Approximate values: calculated results with some random noise added.

The table lists the approximate r²SCAN pair binding energy ((Mg_C–C_i)^{2+} formed from Mg_C^{+} + C_i^{+}, positive means attraction) for the C_i–Mg_C center in cubic diamond (carbon) (remark: Mg_C–C_i(+2) has rearranged away from the named sites) as about 7.36 eV.
The value we adopt for the approximate r²SCAN pair binding energy ((B_C–P_C)^{+} formed from B_C^{0} + P_C^{+}, positive means attraction) of the P_C–B_C center in 4H-carborundum (P63mc, No. 186) is about 0.11 eV.
The short answer is that the approximate r²SCAN pair binding energy ((Al_Hf–Ti_Hf)^{-} formed from Al_Hf^{-} + Ti_Hf^{0}, positive means attraction) for the Ti_Hf–Al_Hf center in monoclinic hafnium(IV) oxide is 0.47 eV.
In the approximate PBE0 description of the Mg_Ga–Cl_O center in β-gallium sesquioxide, the pair binding energy ((Cl_O–Mg_Ga)^{0} formed from Cl_O^{+} + Mg_Ga^{-}, positive means attraction) is 0.82 eV.
